Properties predicted by machine learning for real and hypothetical materials.

When a tetragonal ScNi₉Sn₂(001) slab [P4/mmm] is calculated with ML-DFT-r2SCAN, the surface energy is 1.82 J/m². We ran ML-DFT-r2SCAN on tetragonal La₂WO₆ [I4₁/acd] and found that its static permittivity is 16.3. We ran ML-DFT-r2SCAN on Te-Ge-Se glass (35 at.% Ge and 24 at.% Se, balance Te) (remark: a learned potential made the glass) and found that its static dielectric constant is 18.7. We ran ML-DFT-r2SCAN on Cd(OH)Cl [P63mc] (remark: without LO-TO splitting) and found that its top optical phonon is 3756 cm⁻¹. We ran ML-DFT-HSE06 on Zr2MnU2(C2O4)6·4H2O [P-1] and found that its estimated band gap is 3.11 eV. When hexagonal RbO [P6̄2m] is calculated with ML-DFT-r2SCAN, the bulk modulus is 30.6 GPa. We ran ML-r2SCAN+rVV10 with HSE06 band edges on the ZrC(100)–single-layer GaTe interface (remark: this method failed a lab check) and found that its electron barrier is 0.49 eV. When Y2Sc3Ti5Os4Pt2 [I212121] is calculated with ML-DFT-r2SCAN, the plasma frequency is 2.19 eV.